Learned estimates of DFT results for materials that may not exist (not calculations).

ML-r²SCAN run on orthorhombic intermetallic Ta4V3Ni (Pmmm, no. 47) finished: highest spin moment in any atom-centred sphere = 0.85 μ_B
ML-r²SCAN run on cubic cobalt aluminum bismuth selenide (CoAlBi4Se8) (F-43m, no. 216) finished: highest spin moment in any atom-centred sphere = 2.15 μ_B
ML-r²SCAN run on monoclinic intermetallic Ca6CoRu5 (C2/m, no. 12) finished: highest spin moment in any atom-centred sphere = 1.89 μ_B
ML-r²SCAN run on monoclinic intermetallic CoNi4Cu5 (C2/m, no. 12) finished: highest spin moment in any atom-centred sphere = 2.08 μ_B
ML-r²SCAN run on orthorhombic intermetallic Ni2Cu5Al (Pbam, no. 55) finished: highest spin moment in any atom-centred sphere = 0.31 μ_B
ML-r2SCAN+U run on tetragonal potassium lithium iron oxide (K2Li4Fe2O5) (P42/mnm, no. 136) finished: highest spin moment in any atom-centred sphere = 3.31 μ_B
ML-r²SCAN run on NaCaBiMoO6 (Pna21) finished: highest spin moment in any atom-centred sphere = 0.54 μ_B
ML-r²SCAN run on tetragonal niobium vanadium germanide (NbV2Ge4) (I4/mmm, no. 139) finished: highest spin moment in any atom-centred sphere = 0.89 μ_B
ML-r2SCAN+U run on cubic nickel hafnium fluoride (NiHfF6) (Fm-3m, no. 225) finished: highest spin moment in any atom-centred sphere = 1.79 μ_B
ML-r2SCAN+U run on tetragonal manganese iridium sulfide (Mn2IrS6) (P42/mnm, no. 136) finished: highest spin moment in any atom-centred sphere = 3.07 μ_B
ML-r²SCAN run on hexagonal intermetallic Nb2Fe3Tl (P63/mmc, no. 194) finished: highest spin moment in any atom-centred sphere = 2.59 μ_B
ML-r²SCAN run on tetragonal La3Mg9Nb2V3Sn2 (P4mm, no. 99) finished: highest spin moment in any atom-centred sphere = 1.89 μ_B